Surrogate-model predictions

ML-predicted HSE06 predicts that the (Ge(Zn)–O(i)) defect complex in indium gallium zinc oxide (InGaZnO4) in P2/m, no. 10 (chemically ordered alloy) has a binding energy (positive if bound) for n-type limit, EF = Ec of 1.78 eV.
estimated HSE06 predicts that the (K(i)–Ni(i)) defect complex in aluminium nitride (AlN) (remark: shallow levels aren't counted) has a charge-state transition level (+/0) referenced to the VBM of 4.84 eV.
ML-HSE06 predicts that the (Cd(Ga)–Ti(Ga)) defect complex in β-gallium sesquioxide in C2/m, no. 12 (remark: shallow levels aren't counted) has a charge-state transition level (2+/+) referenced to the VBM of 0.23 eV.
ML-estimated HSE06 predicts that Al on Hf's site next to interstitial O in monoclinic HfO2 in P21/c has a binding energy (positive if bound) for (Al(Hf)–O(i))^• from Al(Hf)′ + O(i)^•• of 1.69 eV.
ML-estimated HSE06 gives the (Ga(N)–C(i)) defect complex in sinoite (disilicon dinitride oxide) a binding energy (positive if bound) for (Ga(N)–C(i))′′ from Ga(N)′ + C(i)′ of 1.27 eV.
ML-estimated HSE06 gives the (Ga(P)–S(P)) defect complex in indium monophosphide (InP) (remark: shallow levels aren't counted) a charge-state transition level (0/−) referenced to the VBM of 0.88 eV.
estimated HSE06 gives Fe on B's site next to Hf on B's site in cubic BAs in F-43m a binding energy (positive if bound) for neutral defects of 2.36 eV.
ML-predicted r²SCAN predicts that interstitial ruthenium diffusion in diamond-cubic carbon (+1 charge state) has a migration barrier of 2.03 eV.
ML-HSE06 gives the (In(Si)–Zn(Si)) defect complex in elemental silicon (Si) (remark: shallow levels aren't counted) a charge-state transition level (0/−) referenced to the VBM of 0.51 eV.
ML-HSE06 predicts that the (As(O)–P(O)) defect complex in alpha-quartz silicon(IV) oxide has a binding energy (positive if bound) for (As(O)–P(O))′′ from As(O)′ + P(O)′ of 0.03 eV.
ML-predicted HSE06 gives the (Li(Ti)–P(Ti)) defect complex in tetragonal strontium titanium trioxide a binding energy (positive if bound) for Fermi level at the host's own trapped hole's level of 0.32 eV.
estimated HSE06 gives the (Na(Mg)–C(i)) defect complex in magnesium monoxide (MgO) (remark: shallow levels aren't counted) a charge-state transition level (3+/+) referenced to the VBM of 2.02 eV.
ML-r²SCAN predicts that interstitial carbon diffusion in gallium monoarsenide (GaAs) (-1 charge state) has a migration barrier of 0.91 eV.
ML-HSE06 predicts that the (Fe(Sc)–Cu(i)) defect complex in cubic scandium sesquioxide in Ia-3, no. 206 has a binding energy (positive if bound) for (Fe(Sc)–Cu(i))^••• from Fe(Sc)^• + Cu(i)^•• of 0.04 eV.
ML-estimated HSE06 gives the (Na(Si)–Ti(Si)) defect complex in zircon-type hafnium(IV) silicate a binding energy (positive if bound) for (Na(Si)–Ti(Si))′′′ from Na(Si)′′′ + Ti(Si)^× of 0.25 eV.
ML-predicted HSE06 gives the (C(Zr)–Ti(Zr)) defect complex in ordered Hf0.5Zr0.5O2 in Pc, no. 7 (chemically ordered alloy) a binding energy (positive if bound) for (C(Zr)–Ti(Zr))′′′′′ from C(Zr)′′′′ + Ti(Zr)′ of -0.02 eV.